Estimates, from a fitted model

Columns: ML-estimated volume per atom [Å³ per atom]; ML-estimated bulk modulus [GPa]
Eu5In4Te4Se7, 30.3, 36.1
SrSnLa2O6, 15.03, 129
Mn3Nb2CoO9, 11.35, 154
RbNaMoO4, 17.63, 31.3
Sr9V6Cu2Br2O25, 15.10, 75
P3Zn3Ag2C6O12, 14.86, 38.1
CsEuGeS4, 27.7, 24.9
Nd21Co8Bi7C12, 21.6, 83
CoRuO4·H2O, 9.10, 112
EuNaTiO4, 12.68, 117
BaCuTe2O6.72S0.28, 15.92, 46.4
AgNbSe2, 20.4, 75
B7H13N2, 8.82, 14.6
Al2Br8Ti, 31.3, 9.6
SnHg4S6, 23.8, 39.7
C6H2ON2Cl2, 13.06, 10.6